compound & symmetry & functional & result \\
\hline
Th3SiS8 & I-42m & ML-r²SCAN+rVV10 and r²SCAN & hole polaron mass 1.48 m_e \\
Ba9 Cu3 Ga2 Pd1 & P3m1 & ML-r²SCAN & reflectance (550 nm) 49.6 % \\
Zr3Zn2Ga9 & Immm & ML-r²SCAN & density 7.36 g/cm³ \\
Ni2 Y5 Zn1 & I4/mcm & ML-r²SCAN & states at the Fermi level 0.95 per eV per atom \\
Fe1 Ta3 Zr2 & P6$_{3}$/mmc & ML-r²SCAN & resistivity times mean free path along best axis 16.4 ×10⁻¹⁶ Ω m² \\
Ge1 Mo1 & Fd-3m & ML-PBEsol & lead of parallel spins over the best other order 4 meV per magnetic atom \\
As1 Ni3 Te4 & Pmn2$_{1}$ & ML-r²SCAN & Young's modulus 85 GPa \\
Co1 Na8 O6 & P6$_{3}$cm & ML-r²SCAN+U shifted to the HSE06 gap & predicted onset above band gap 0.037 eV \\
La1 O6 Sr2 Ta1 & Pc & ML-r²SCAN & volume 14.9 Å³/atom \\
C$_{12}$H$_{28}$N$_{12}$O$_{2}$ & P-1 & ML-r²SCAN+rVV10 shifted to the HSE06 gap & direct absorption at 589 nm 0.0 per μm \\
Ge2 Nb1 Sc1 & R-3m & ML-r²SCAN+rVV10 & cohesive energy 5.39 eV/atom \\
As1 Ba2 Ru2 & Pmc2$_{1}$ & ML-r²SCAN & cohesive energy 4.33 eV/atom \\
P1 S3 Y1 & P6$_{3}$ & ML-r²SCAN and r²SCAN+rVV10 & highest polar longitudinal frequency 548 cm-1 \\
Cs5 Er1 Mo4 O16 & I4$_{1}$/a & ML-r²SCAN & electron density of states mass 4.8 m_e \\
W3PdP4 & Pm & ML-r²SCAN & reflectance (650 nm) 50.2 % \\
Al3 Hf2 Ru1 & P6$_{3}$/mmc & ML-r²SCAN & elastic constant (C11) 267 GPa \\